Estimates, from a fitted model

For each compound: ML-estimated Debye temperature [K]; ML-estimated shear modulus G [GPa]; ML-estimated incompressibility [GPa]; ML-estimated melting point T_m [kelvins]
NbSi = 530, 114, 196, 2428
tetragonal PrRhGe₅ (space group P4/mmm, no. 123) = 280, 38.2, 96, 1232
Ba₀.₅K₀.₅SbO₃ = 470, 71, 128, 1620
GaOs₀.₀₂Au₀.₉₈ = 190, 27.8, 105, 737
Y₂Te₃ = 210, 22.4, 39.1, 1798
Nb1.32Co0.68 = 350, 63, 202, 1722
MoV = 400, 74, 218, 2358
LaNiPb₂ = 190, 27.7, 70, 1306
LaNiAl3 = 390, 51, 85, 1490
Li₆Zn₄Te₆Se = 230, 17.6, 35.5, 1190
TmInIr = 210, 40.4, 122, 1768
InBMo = 420, 97, 179, 1707
Sn0.8In0.2Te (space group Fm-3m) = 190, 20.1, 37.6, 956
Al₀.₃₂Ga₂.₆₈Fe = 400, 70, 101, 1047
SmFe0.8Ni3.2P12 = 560, 92, 132, 1367
Ti₅AlGe₂ = 470, 77, 127, 1985